Output of a DFT surrogate

Calculations on Ge and Si on each other's sites in ordered ZrGe₀.₅Si₀.₅ in #31 (charge: 0) with ML-r2SCAN meta-GGA yield an energy to exchange two nearby atoms of 0.12 eV.
Calculations on In and Sc on each other's sites in ScGa₂In in #225 (charge: 0) with ML-r2SCAN meta-GGA yield an energy to exchange two nearby atoms of 1.32 eV.
With ML-r2SCAN meta-GGA, we obtain for Al and Au on each other's sites in Ti₄Au₅Al in #83 (charge: 0) an energy to exchange two nearby atoms of 0.30 eV.
With ML-r2SCAN meta-GGA, we obtain for Ca and Cd on each other's sites in Ca4CdO5 in I4 (charge: 0) an energy to exchange two nearby atoms of -0.03 eV.
Calculations on Sn and Ca on each other's sites in Ca₂TiSnGe₂O₁₀ in #2 (charge: 0) with ML-r²SCAN+U yield an energy to exchange two nearby atoms of 2.20 eV.
With ML-r2SCAN meta-GGA, we obtain for Cu and Zn on each other's sites in Ag₂Cu₂Zn₁₅ in #166 (charge: 0) an energy to exchange two nearby atoms of -0.20 eV.
With ML-r2SCAN meta-GGA, we obtain for Si and Zr on each other's sites in ZrSi2 in Cmcm (charge: 0) an energy to exchange two nearby atoms of 3.82 eV.
With ML-r2SCAN meta-GGA, we obtain for Cs and Te on each other's sites in Cs₇AsTe₂ in #194 (charge: 0) an energy to exchange two nearby atoms of 2.36 eV.